Approximate values from a learned model for possibly hypothetical materials (not simulated directly)

ML-r2SCAN+rVV10 gives Sc₂ThHfO₇ [Cmcm] a m_e* of 1.58 m0.
ML-r2SCAN+rVV10 gives NaBaTiNbO6 [I-4m2] a m_e* of 0.56 m0.
ML-r2SCAN meta-GGA predicts that BaInIO₆ [P312] has a m_e* of 0.53 m0.
ML-r2SCAN meta-GGA predicts that Ag₂Np₂(AsO₄)F₇ [P2₁/c] has a m_e* of 31 m0.